Values estimated by a neural network for materials that may not exist (not first-principles results)

Within ML-r²SCAN+rVV10, amorphous Hf69La27Al4 oxynitride with 41% N (remark: a learned potential made the glass) is found to have an energy of formation from the elements of -2.87 eV per atom. Na2MgSiO4 (10-1) (space group Pc, no. 7) was studied in ML-r2SCAN, where its surface energy per unit area equals 0.93 J/m^2. Within ML-r2SCAN, GdY3Ti4Nb4O24 (space group P1) is found to have an effective hole mass of 4.8 m₀. Within ML-r2SCAN, a dilute Cu solute in Sc (space group P6/mmm) is found to have a heat of solution with respect to the pure elemental solute of 0.14 eV. Within ML-r²SCAN+rVV10 with HSE06 band edges, trigonal HfS2(0001) grown on antifluorite Li2O(111) is found to have a valence band offset ΔE_v (positive if lower in Li2O) of -0.65 eV. Ca3GaN3 (100) (space group P21/c, no. 14) was studied in an ML model of the study of adsorption in HSE06 (starting from r²SCAN's structures), where its HSE06 adsorption energy of O equals 0.48 eV. a CdPb/a-Al2O3 stack was studied in ML-r2SCAN (remark: a learned potential made the glass), where its unrelaxed W_sep equals 0.32 J/m^2. Li2MgB4H (space group R-3m, no. 166) was studied in ML-PBEsol, where its G-modulus equals 61 GPa. Within ML-r2SCAN, LiSb3O4Cl2 (011) (space group Amm2, no. 38) is found to have a surface energy per unit area of 0.37 J/m^2. Within ML-r2SCAN, Rb2SiO3 (space group Cmcm, no. 63) is found to have an estimated E_gap of 4.45 eV. CaGaFeSe4 (space group P4/nbm) was studied in ML-r²SCAN and r²SCAN+rVV10, where its high-frequency relative permittivity equals 7.32. KMnNi2 (110) (space group Im-3, no. 204) was studied in ML-RPBE, where its RPBE adsorption energy of CH3 equals 0.62 eV. amorphous Si63Al29Y8 oxynitride with 22% N was studied in an ML model of a learned potential, where its specific mass equals 2.84 g/cm3. Within ML-HSE06, the point defect O_i in Ge3SiO8 (space group P3221, no. 154) (remark: further charges may be stable) is found to have an acceptor level (0/-1) above E_v of 3.66 eV. Within ML-r2SCAN, Li2PdO2 (space group Immm) is found to have a conduction-band effective mass of 1.08 m₀. Within ML-r²SCAN+rVV10, CsW2O6 (100) (space group Fd-3m, no. 227) is found to have a work function Φ of 3.72 eV. Within ML-r2SCAN, CaMgTi10As12 (space group I4mm, no. 107) is found to have a G-modulus of 60 GPa. Within ML-r2SCAN, Li5Zr20Bi4N6O20 (space group P-31m, no. 162) is found to have a formation enthalpy of -2.54 eV per atom. Within ML-r2SCAN, the point defect Va_Ta⁰ in Ta14VW (space group Cmmm, no. 65) (at the Ta-rich extreme) is found to have a defect formation energy of 3.06 eV. Within ML-r2SCAN, glassy Hf20.3Zr7.6Y6.5O65.6 (remark: a learned potential made the glass) is found to have an ε_s of 20.4. Within ML-HSE06, C7H6F2 (space group P21/c, no. 14) is found to have an estimated E_gap of 4.80 eV. Within ML-r2SCAN, Ag3PRh2S6 (space group P-1, no. 2) is found to have a G-modulus of 24.5 GPa. SiSn2Hg4As4O18 (space group C2/c, no. 15) (evaluated at temperature T = 300 K) was studied in ML-r2SCAN, where its κ_lat without phonon-isotope scattering equals 1.03 W m⁻¹ K⁻¹. Within ML-r²SCAN+rVV10, a stack of two CoS monolayers (remark: this method failed a lab check) is found to have an ideal work of separation of 0.412 J/m^2.